## YRh5 on Si(001), with segregated As
ML-r2SCAN meta-GGA results
interface energy: -2.57 J/m²

## Ti₅Si₃/BAs(110) Schottky junction
ML-r2SCAN meta-GGA results
interface energy: 0.88 J/m²

## Pt2Ge on 4H-SiC(000-1)
ML-r2SCAN meta-GGA results
interface energy: 0.57 J/m²

## Mo₂N/BeTe(001) Schottky junction
ML-r2SCAN meta-GGA results
interface energy: 1.13 J/m²